{"formula": "Au3 Er3 Sb4", "sg": "No. 220", "case": "Au_Sb–Sb_Au double antisite, charge: 0", "xc": "ML-r²SCAN+rVV10", "formation energy of a pair of neighbouring anti-site defects [eV]": 3.14}
{"formula": "C17H20O3", "sg": "No. 2", "xc": "ML-r2SCAN", "remark": "without LO-TO splitting", "top zone-centre optical mode [cm-1]": 3150}